Rough figures, taken from calculations and perturbed at random

With approximate r2SCAN, we obtain for the +1 state of the interstitial Na atom in ZrSiO4 in I41/amd (zircon-type) a migration barrier (along [0 0 1]) of 0.17 eV.
Calculations on Ru(i)^+2 in YOF in R-3m (rhombohedral) with approximate r2SCAN (remark: r2SCAN's barrier changed by +0.42 eV from the smaller supercell to the larger, so it may not be converged in the cell's size; In r2SCAN the search met a form with two or more host atoms on other elements' sites, 3.0 eV under the path's top; If the spin changes on the way, to 2 unpaired electrons, the barrier in r2SCAN could be as low as 4.18 eV; If the spin changes on the way, to 2 unpaired electrons, the barrier in HSE06 could be as low as 4.18 eV) yield a diffusion barrier (within the (0 0 1) plane) of 4.79 eV.
With approximate r2SCAN, we obtain for diffusing Ca interstitials in the +2 charge state in SiO2 in P3221 (α-quartz) a diffusion barrier (along [0 0 1]) of 0.74 eV.
With approximate r2SCAN, we obtain for migration of interstitial In in GeO2 in P42/mnm (rutile, charge +3) (remark: In r2SCAN a form with the displaced host atom further from the guest, or the host further rearranged, lies up to 0.5 eV below the lowest compact form) a hopping barrier for long-range diffusion (along [0 0 1]) of 1.05 eV.